Surrogate-model predictions

| Compound | Symmetry | System | Functional | Result |
|---|---|---|---|---|
| HfO₂ (hafnium dioxide) | Pca2₁ | La_Hf-Be_Hf pair | ML-predicted DFT-HSE06 | pair binding energy (isolated defects minus complex) for Be_Hf• + La_Hf× ⇌ (Be_Hf-La_Hf)• 1.59 eV |
| GaN (gallium mononitride) | - | Hᵢ-Cl_N pair | ML-predicted DFT-HSE06 | pair binding energy (isolated defects minus complex) for E_F at the VBM -0.79 eV |